formula & space group & method & remark & result \\
\hline
fcc Rh(111) deposited on rhombohedral CaPdF$_{6}$(01$\bar{1}$2) & - & ML-r²SCAN+rVV10 with HSE06 band edges & this method failed a lab check & n-type Schottky barrier height 0.78 eV \\
SrCaMg2Be8P8 & P2/m & ML-r²SCAN & - & directionally averaged lattice thermal conductivity κ$_{l}$ at 300 K for a monoisotopic composition (Peierls–Boltzmann equation, r2SCAN) 6.1 W/m-K \\
Al$_{0.25}$In$_{0.75}$As–Ga$_{0.9375}$In$_{0.0625}$Sb heterointerface (substrate: InAs(110)) & - & ML-HSE06 + SOC & this method failed a lab check & VBM of In$_{0.75}$Al$_{0.25}$As relative to In$_{0.0625}$Ga$_{0.9375}$Sb -0.75 eV \\
Mn$_{3}$Sb$_{2}$Te$_{6}$ & Cmc2$_{1}$ & ML-r²SCAN+rVV10 & without LO-TO splitting & highest-frequency Γ mode without LO–TO splitting 190 1/cm \\